Output of a DFT surrogate for possibly hypothetical materials (not simulated directly)

Calculations on ScMn2O5 (#55) with ML-r²SCAN+U yield a m*_h,∥c of 5 m_e.